# A fitted model's guesses (not simulated directly)

Task: estimate the ML-HSE06+SOC result for the interface of GaAs with Hg$_{0.0625}$Zn$_{0.875}$Cd$_{0.0625}$Se$_{0.4375}$Te$_{0.5625}$, coherently strained to (110)-oriented Ge (remark: this method failed a lab check).
Answer: valence band lineup (GaAs measured from Hg$_{0.0625}$Zn$_{0.875}$Cd$_{0.0625}$Se$_{0.4375}$Te$_{0.5625}$) -0.02 eV

Task: estimate the ML-r2SCAN+rVV10 with HSE06 band edges result for Li on Sr's site in SrSb2Te4 [R-3m] (remark: further charges may be stable).
Answer: (-/0) thermodynamic transition level above the valence band edge 0.01 eV

Task: estimate the ML-r2SCAN with hybrid band edges result for a-Tb$_{0.6}$Zr$_{0.4}$O$_{1.46}$N$_{0.16}$/WS$_2$ monolayer (remark: a learned potential made the glass; this method failed a lab check; 4f levels left out).
Answer: electron tunneling barrier 2.66 eV

Task: estimate the ML-r2SCAN+rVV10 with HSE06 band edges result for a film of tetragonal CaCrO$_4$(110) on cubic Ge(111), lattice match 4.
Answer: valence band lineup (CaCrO$_4$ measured from Ge) -3.28 eV

Q: What does ML-HSE06 give for the (100) facet of AgCs [I4$_1$md] (from the bulk band edges)?
A: The ionization energy is 3.05 eV.

Task: estimate the ML model of a dielectric-dependent hybrid+SOC result for the interface of Pb$_{0.5}$Sr$_{0.5}$SnO$_3$ with Sr$_{0.5}$Ba$_{0.5}$HfO$_3$, coherently strained to (001)-oriented PbZr$_{0.75}$Ti$_{0.25}$O$_3$ (remark: this method failed a lab check).
Answer: valence band lineup (Sr$_{0.5}$Pb$_{0.5}$SnO$_3$ measured from Ba$_{0.5}$Sr$_{0.5}$HfO$_3$) 0.83 eV

Q: What does ML-r2SCAN give for an amorphous SiO$_2$–HfO$_2$ dielectric stack incorporating a layer of Pr–Li–O with cation fractions of 75% Pr and 25% Li (remark: a learned potential made the glass; this method failed a lab check; the HfO2 is largely crystalline)?
A: The gate threshold voltage shift is -0.718 V.

Q: What does ML-r2SCAN give for a CoIn$_3$/AlGaAs$_2$(110) Schottky junction?
A: The interfacial energy σ is 0.70 J m⁻².